Wherever a method is named below, the value is a machine-learned estimate of what it would give, not a calculation or measurement. Some random noise has been added.

In the case of a single Au interstitial at the interface that Si (001) forms with Eu (remark: an idealized interface), the interface segregation energy (lowest-energy interface site minus semiconductor bulk site) from ML-r2SCAN meta-GGA is about -6.7 eV.
If you need the dopant segregation energy (best interface site relative to the semiconductor interior, negative if the interface is preferred) for an extra Ag atom between lattice sites at the junction of Sc and Ge (110) (remark: an idealized interface), ML-r2SCAN meta-GGA gives -2.4 eV.
Property: bulk-to-interface transfer energy (dopant energy at the best interface site minus that in the semiconductor); system: interstitial N sitting between the Zr (hcp) film and the Si (111) surface (remark: an idealized interface); ML-r2SCAN meta-GGA value: -3.0 eV.
If you need the bulk-to-interface segregation energy for substitutional S at the boundary between Ge (111) and a film of Sc (remark: an idealized interface), ML-r2SCAN meta-GGA gives about -4.3 eV.
ML-r2SCAN meta-GGA interfacial segregation energy (energy at the preferred interface site, taking the semiconductor interior as zero) for an interstitial Ni atom at the buried interface of YRh-covered Si (111) (remark: an idealized interface): -1.46 eV.
Q: What is the ML-r2SCAN meta-GGA interfacial segregation energy (energy at the preferred interface site, taking the semiconductor interior as zero) for substitutional N at the Ta<sub>5</sub>Si<sub>3</sub>/Ge (001) interface (remark: an idealized interface)? A: -3.7 eV.
Entry for the Au<sub>2</sub>Ga/Si (110) heterointerface hosting an extra Ti atom between lattice sites (remark: an idealized interface): ML-r2SCAN meta-GGA dopant segregation energy (positive if the dopant prefers the semiconductor interior to every interface site) = -1.3 eV.
For the Zr_i defect at the interface between ZrGe and Si (001) (remark: an idealized interface), the minimum segregation energy (interface minus semiconductor interior, at the most favourable site) expected from ML-r2SCAN meta-GGA is -3.6 eV.
With the ML-r2SCAN meta-GGA functional, the segregation energy (final minus initial energy as the dopant leaves the semiconductor interior for the best interface site) for an interstitial Pt atom at the plane of contact between Gd<sub>5</sub>Si<sub>3</sub> and Ge (111) (remark: an idealized interface) works out to about -3.6 eV.
Our ML-r2SCAN meta-GGA estimate of the solute segregation energy (energy with the dopant at its preferred interface site less that with it in the semiconductor) for Te on a host lattice site at the Ge (111) face beneath a layer of Hf<sub>5</sub>Ge<sub>3</sub> (remark: an idealized interface) is -2.24 eV.
With the ML-r2SCAN meta-GGA functional, the segregation energy per atom (most stable interface position minus a position inside the semiconductor) for Be occupying one Si site at the boundary between SiGe (001) and a film of Ni<sub>2</sub>Si (remark: an idealized interface) works out to -0.83 eV.
What does ML-r2SCAN meta-GGA give for the dopant segregation energy of the Zr interstitial where TaGe<sub>2</sub> meets Si (110) (remark: an idealized interface)? -3.1 eV.
The dopant segregation energy for a single Ge atom replacing Si at an interface site in the YPt<sub>2</sub>/Si (001) stack (remark: an idealized interface), according to ML-r2SCAN meta-GGA, is -0.08 eV.
Here the energy of segregation (dopant at the optimal interface site minus dopant in the semiconductor) for Nb at an interstitial site at the buried interface of Gd<sub>5</sub>Si<sub>3</sub> (relaxed from COD 1533596)-covered Si (111) (remark: an idealized interface) is given by ML-r2SCAN meta-GGA as -1.4 eV.
Our ML-r2SCAN meta-GGA estimate of the segregation energy (minimum dopant energy over interface sites minus its energy within the semiconductor) for Ga on the Ge sublattice located at the Ge (111)/CoSi boundary (remark: an idealized interface) is -0.42 eV.
